Machine-learning estimates, not calculations

Crystal; Functional; Remark; Work of separation [J/m²]
La(001)/C-terminated antiperovskite-type Ti3AlC(001); estimated r²SCAN+rVV10; this method has passed no lab check, and failed one on pairs that react; 2.08
TmTl(111)/PdCu3(110); estimated r²SCAN+rVV10; -; 3.1
Ba2Nb5O9(001)/ThSe(100); estimated r²SCAN+rVV10; -; 2.09
Pnma Pt2Ge3(001) on Im-3m W(110); estimated r²SCAN+rVV10; -; 3.71